Estimates for ideal, clean interfaces

P63/mmc CrSb(10-10) on Fm-3m NaCl(100)
functional: surrogate r2SCAN+rVV10
remark: this method failed a lab check: work of separation
work of separation: 0.21 J/m²

tetragonal SnO₂(100)/orthorhombic BaBr₂(100) interface
functional: surrogate r2SCAN+rVV10
work of separation: 0.9 J/m²

I4/mmm HfH2(112) on F-43m TiNiSn(110)
functional: surrogate r2SCAN+rVV10
remark: this method failed a lab check: work of separation
work of separation: 2.55 J/m²

fcc Au(110)/orthorhombic ScGe(111) interface
functional: surrogate r2SCAN+rVV10
work of separation: 2.23 J/m²

anti-Ruddlesden-Popper Ca₄P₂O(001)/cubic RbCaF₃(100) interface
functional: surrogate r2SCAN+rVV10
work of separation: 1.14 J/m²

fcc Au(110)/tetragonal Nb₅Se₄(100) interface
functional: surrogate r2SCAN+rVV10
work of separation: 1.39 J/m²

α-Al(110)/orthorhombic CaBr₂(110) interface
functional: surrogate r2SCAN+rVV10
remark: this method failed a lab check: work of separation
work of separation: 0.24 J/m²

P63/m AcCl3(10-10) on P42/mnm ZnF2(100)
functional: surrogate r2SCAN+rVV10
work of separation: 0.77 J/m²

monoclinic Ba₂ZnO₃(001)/cubic GaP(110) interface
functional: surrogate r2SCAN+rVV10
work of separation: 1.36 J/m²

hexagonal C(0001)/rutile IrO₂(100) interface
functional: surrogate r2SCAN+rVV10
work of separation: 0.44 J/m²

rhombohedral LiPb(011̄2)/tetragonal TaAs(103) interface
functional: surrogate r2SCAN+rVV10
work of separation: 1.22 J/m²

cubic KCl(100)/hexagonal SrCuAs(101̄0) interface
functional: surrogate r2SCAN+rVV10
work of separation: 0.56 J/m²

hexagonal Zr(101̄1)/hexagonal Ho(0001) interface
functional: surrogate r2SCAN+rVV10
work of separation: 2.82 J/m²

orthorhombic HfSi(001)/cubic ZnS(110) interface
functional: surrogate r2SCAN+rVV10
remark: this method failed a lab check: work of separation
work of separation: 1.25 J/m²

tetragonal MnIr(110)/cubic ScPt(111) interface
functional: surrogate r2SCAN+rVV10
work of separation: 3.72 J/m²

tetragonal CuInS₂(101)/orthorhombic Ca₂SiO₄(100) interface
functional: surrogate r2SCAN+rVV10
work of separation: 0.99 J/m²